Surrogate-model predictions for materials that may not exist

Calculations on the CaTiO3–Y0.5La0.5ScO3 heterointerface grown on YInO3(001) with an ML model of a dielectric-dependent hybrid+SOC (remark: this method failed a lab check) yield a valence band lineup (CaTiO3 measured from La0.5Y0.5ScO3) of 0.22 eV. Calculations on CsNiFeF6 (Imma) with ML-r2SCAN+U yield an E_f of -2.69 eV/atom. Calculations on the Ga0.75In0.25As–Ge heterointerface grown on Si0.5Ge0.5(001) with ML-HSE06+SOC (remark: this method failed a lab check) yield a conduction band lineup (Ge measured from In0.25Ga0.75As) of 0.26 eV. With ML-r2SCAN meta-GGA, we obtain for Ca2In2Sn2O (I4/mmm) an E_f of -1.00 eV/atom. With ML-r2SCAN meta-GGA, we obtain for Ti2V3Si4 (R32) a shear modulus of 123 GPa. Calculations on Sr10Zn5Ga20Ag6Au9 (P1) with ML-r2SCAN meta-GGA yield a shear modulus of 26.0 GPa. Calculations on a N-for-P substitution in CsBeP (P6_3/mmc) with ML-HSE06 hybrid DFT (remark: further charges may be stable) yield a trap level E_t − E_v (0/-) of 1.72 eV. Calculations on Dy6MgSc2HfSe11S3 (P2/m) with ML-r2SCAN+rVV10, from the Fermi surface yield a mean free-carrier plasma frequency ω_pl of 2.09 eV. Calculations on Ba2Cr3BiBIr7Pd6 (Amm2) with ML-r2SCAN meta-GGA yield a free-carrier plasma frequency of 2.34 eV. Calculations on the Sr2MgHfSe5 (100) surface (Cmc2_1) (from the bulk band edges) with ML-HSE06 hybrid DFT yield an ionisation energy of 5.55 eV. With ML-r2SCAN+rVV10, we obtain for a neutral H vacancy in HCuBeSiTe4 (Pmmm) (H-rich) an E_form of 0.66 eV. Calculations on HfNi2Si2 on AlN(0001) with ML-r2SCAN with HSE06 band edges (remark: this method failed a lab check) yield a Schottky barrier to the conduction band of 2.41 eV. Calculations on the Ba2ZrGeO6 (110) surface (Fm-3m) with ML-r2SCAN meta-GGA yield an E_surf of 1.25 J m⁻². Calculations on MgSe0.6875Te0.3125/In0.25Al0.3125Ga0.4375As on In0.25Al0.75As(001) with ML-HSE06+SOC (remark: this method failed a lab check) yield a valence band lineup (MgSe0.6875Te0.3125 measured from In0.25Al0.3125Ga0.4375As) of -0.83 eV. With ML-r2SCAN with HSE06 band edges, we obtain for antisite As on the Ta sublattice in Ta2As4O11 (P-1) (in the growth environment that most promotes this defect) (remark: further charges may be stable) a defect formation energy E^f for a mid-gap Fermi level of 0.94 eV. With ML-r2SCAN+rVV10 with HSE06 band edges, we obtain for rhombohedral CaPdF6 (01-12)/tetragonal Sr3SiO5 (100) a valence band lineup (CaPdF6 measured from Sr3SiO5) of -3.04 eV. With ML-HSE06 hybrid DFT, we obtain for a Mg-for-La substitution in Ca2LaNbO6 (R3) (remark: further charges may be stable) a trap level E_t − E_v (+/0) of 0.96 eV. With ML-r2SCAN+U, we obtain for Co2CrNb3(PO4)6 (P1) an effective mass of holes of 16.3 m0. With ML-RPBE, we obtain for the CeCuB9 (10-1) surface (C2/m) an E_ad of H using RPBE of -0.64 eV. Calculations on (NH4)2Zn3(HPO4)4·8H2O (P-1) with ML-r2SCAN+rVV10 yield an effective mass of holes of 20.1 m0. Calculations on trigonal Ta2C (0001)/tetragonal Ba4As2O (001) with ML-r2SCAN+rVV10 with HSE06 band edges (remark: this method failed a lab check) yield a Schottky barrier to the conduction band of -0.15 eV. Calculations on V_O migration in YTaO4 (P2/c) (ion charge: -2, path: the easiest) with ML-HSE06 on a learned potential's paths yield an E_mig of 0.95 eV. Calculations on Ni2BiS2 (P6_3/mmc) with ML-r2SCAN meta-GGA yield an E_f of -0.32 eV/atom. Calculations on HgGa2Se4 (Pmn21) with ML-r2SCAN+rVV10 yield an E_f of -0.58 eV/atom. Calculations on a Sr-for-Ag substitution in AgHg2GaS4 (I-42m) with ML-r2SCAN with HSE06 band edges (remark: further charges may be stable) yield a trap level E_t − E_v (+/0) of 1.17 eV. With ML-r2SCAN meta-GGA, we obtain for Mg6AuCs2 (P-62m) a bulk modulus of 17.4 GPa. Calculations on a neutral Al monovacancy in LaAl4 (I4/mmm) (under aluminum-rich conditions) with ML-r2SCAN meta-GGA yield an E_form of 0.42 eV. Calculations on the Ca(OH)2 (100) surface (Pnma) with ML-r2SCAN+rVV10 yield an ionisation energy of 5.36 eV. Calculations on the DyMnSi (023) surface (Cmcm) with ML-r2SCAN meta-GGA yield a work function of 3.49 eV. With ML-r2SCAN+rVV10, we obtain for LiCrP2Se6 (C2) an average lattice thermal conductivity κ_L at 300 K without isotope scattering (Boltzmann transport equation, r2SCAN) of 2.20 W/m·K. With ML-r2SCAN+rVV10, we obtain for 4H SiC (11-20) with an orthorhombic Ag2GeS3 (100) overlayer (remark: this method failed a lab check) a work per unit area to separate the interface into two free surfaces of 1.22 J m⁻². Calculations on antisite K on the Cu sublattice in KBi2CuS4 (Cmc2_1) (in the growth environment that most promotes this defect) with ML-r2SCAN with HSE06 band edges (remark: further charges may be stable) yield a defect formation energy E^f for a mid-gap Fermi level of 1.98 eV.